Estimated by a model fitted to DFT

Crystal  Functional  Remark  Result
Ba2PbO4(110)/BeS(111)A  ML-estimated r2SCAN+rVV10  -  work of separation per unit area 1.35 J/m^2
BeTe(111)A/Ag2BaGeS4(100)  ML-estimated r2SCAN+rVV10  -  work of separation per unit area 1.08 J/m^2
HgCdTe2(001) [zincblende (100)]/InSb(100)  ML-estimated r2SCAN+rVV10  -  work of separation per unit area 1 J/m^2
La(001)/Al-terminated V2AlC(0001)  ML-estimated r2SCAN+rVV10  this method has passed no lab check, and failed one on pairs that react  interface separation energy 2.24 J/m^2
Ir2P(100)/Na2S5(011)  ML-estimated r2SCAN+rVV10  this method failed a lab check: work of separation  work of separation per unit area 1.9 J/m^2
Pnnm FeAs2(001) on P-3m1 Mg3Nb6O11(0001)  ML-estimated r2SCAN+rVV10  -  work of separation per unit area 1.44 J/m^2
W2B(001)/NdB3O6(10-1)  ML-estimated r2SCAN+rVV10  this method failed a lab check: work of separation  work of separation per unit area 1.64 J/m^2
I4/mcm Hf2Ge(101) on Cmcm ZrTe5(010)  ML-estimated r2SCAN+rVV10  -  work of separation per unit area 1.15 J/m^2